CaYNi2Al4 (Amm2) by ML-r²SCAN → interband ε2 (3 eV) 12.3
Co3Ni2Pd2Rh2 (P-3) by ML-r²SCAN → interband ε2 (3 eV) 13.8
Ba3 Pd4 Sn4 (Immm, no. 71) by ML-r²SCAN → interband ε2 (3 eV) 6.48
Ge4 Rh18 Sc17 Zn3 (I-4m2, no. 119) by ML-r²SCAN → interband ε2 (3 eV) 12.0
TiRuPtZn (Pmmn) by ML-r²SCAN → interband ε2 (3 eV) 26.4
Pt2 S3 W1 (P2_1/m, no. 11) by ML-r2SCAN+rVV10 → interband ε2 (3 eV) 12.0
Ru3 Si7 Y1 (R-3c, no. 167) by ML-r²SCAN → interband ε2 (3 eV) 17.6
Am2 Mn1 N3 (Immm, no. 71) by ML-r²SCAN → interband ε2 (3 eV) 8.1
Ca2 Cu1 Ga1 Ir1 (Imm2, no. 44) by ML-r²SCAN → interband ε2 (3 eV) 9.5
Cu3 Ge1 Pd1 Zn1 (C2/m, no. 12) by ML-r²SCAN → interband ε2 (3 eV) 10.8
Al3 Au2 K1 Na2 Ti4 W1 (Cmcm, no. 63) by ML-r²SCAN → interband ε2 (3 eV) 11.1
MnIrZn (I4mm) by ML-r²SCAN → interband ε2 (3 eV) 17.7
Ca6 Cu5 Si1 (Immm, no. 71) by ML-r²SCAN → interband ε2 (3 eV) 6.40
Co1 Mn3 Rh1 Ti19 (P4_2/mnm, no. 136) by ML-r²SCAN → interband ε2 (3 eV) 18.3
Mg2 Ru1 Zr2 (I4/mmm, no. 139) by ML-r²SCAN → interband ε2 (3 eV) 15.1
Ta2IrZn (Amm2) by ML-r²SCAN → interband ε2 (3 eV) 18.2